Formula; Symmetry; Theory; Direct contribution to the absorption coefficient at 589 nm [per μm]
Sr4Sn4O11; P1; ML-r2SCAN shifted to the HSE06 gap; 0.8
Rb3Co(CO3)Cl4; Pnma; ML-r2SCAN+U shifted to the HSE06 gap; 0.0
Cs5K5Rb2Br12; P2; ML-r2SCAN shifted to the HSE06 gap+SOC; 0.0
NiTiSO6; P-31c; ML-r2SCAN+U shifted to the HSE06 gap; 0.0
RbF·H2O; Cm; ML-r2SCAN+rVV10 shifted to the HSE06 gap; 0.0
SrGe(BO3)2; R-3; ML-r2SCAN shifted to the HSE06 gap; 0.0
ScHfF5; Immm; ML-r2SCAN+rVV10 shifted to the HSE06 gap; 2.2
RbHoP2O7; P2_1/c; ML-r2SCAN shifted to the HSE06 gap+SOC; 0.0
AcMg3H11Ir2; R-3m; ML-r2SCAN shifted to the HSE06 gap; 0.0
Cs2CeO3; Cmc21; ML-r2SCAN shifted to the HSE06 gap; 0.0
CsLuCr2O8; P-3m1; ML-r2SCAN shifted to the HSE06 gap; 0.0
C17H14Te; P-1; ML-r2SCAN+rVV10 shifted to the HSE06 gap; 0.0